Output of a DFT surrogate.

* YSi2 [P6_422]: ML-r2SCAN average linear thermal expansion coefficient at 300 K 13 ppm/°C
* CaIn2O4 [P4_122]: ML-r2SCAN average linear thermal expansion coefficient at 300 K 6 ppm/°C
* NiGa2Sb3 [R3m]: ML-r2SCAN average linear thermal expansion coefficient at 300 K 9 ppm/°C
* Lu4Be3O9 [P31c]: ML-r2SCAN, quasi-harmonic to first order average linear CTE at 300 K (r2SCAN) 6 ppm/°C
* HfTiO4 [Cmmm]: ML-r2SCAN average linear thermal expansion coefficient at 300 K 6 ppm/°C
* Th2MgB6O13 [I4_1/a]: ML-r2SCAN+U average linear thermal expansion coefficient at 300 K 6 ppm/°C
* YIrSb [F-43m]: ML-r2SCAN average linear thermal expansion coefficient at 300 K 10 ppm/°C
* TmTa2Fe4 [Cmcm]: ML-r2SCAN, quasi-harmonic to first order average linear CTE at 300 K (r2SCAN) 8 ppm/°C
* IrPtGa2 [P4/mmm]: ML-r2SCAN, quasi-harmonic to first order average linear CTE at 300 K (r2SCAN) 13 ppm/°C
* AlSn2As [P3m1]: ML-r2SCAN, quasi-harmonic to first order average linear CTE at 300 K (r2SCAN) 6 ppm/°C
* Ni9Si2Sb [P4/mmm]: ML-r2SCAN average linear thermal expansion coefficient at 300 K 12 ppm/°C
* InGa2Sb2AsO12 [P4/mnc]: ML-r2SCAN, quasi-harmonic to first order average linear CTE at 300 K (r2SCAN) 5 ppm/°C
* CsSrIn2As3 [P-1]: ML-r2SCAN, quasi-harmonic to first order average linear CTE at 300 K (r2SCAN) 16 ppm/°C
* Rb3KLi2Al2F12 [R3m]: ML-r2SCAN, quasi-harmonic to first order average linear CTE at 300 K (r2SCAN) 30 ppm/°C
* CaMoO4 [I4_1/a]: ML-r2SCAN average linear thermal expansion coefficient at 300 K 13 ppm/°C
* KVMoO6 [Cc]: ML-r2SCAN, quasi-harmonic to first order average linear CTE at 300 K (r2SCAN) 16 ppm/°C